Surrogate-model predictions for materials that may not exist:

With ML-r2SCAN+rVV10, we obtain for Ru(10-10) [P63/mmc] on a Pd(100) [Fm-3m] substrate (remark: this method failed a lab check) a work of separation of 4.80 J/m².
With ML-r2SCAN+rVV10, we obtain for Ni(001) deposited on ScB2(10−11) (remark: this method failed a lab check) a work of separation of 4.12 J/m².